Properties predicted by machine learning for materials that may not exist.

[ML-HSE] Cd1 O10 P2 Ti2 in P21/c: predicted band gap Eg = 4.9 eV